Approximate values from a learned model for real and hypothetical materials (not simulated directly)

[ML-r2SCAN] MgTa5Nb5InRh12 (space group P2/m): elastic shear modulus = 81 GPa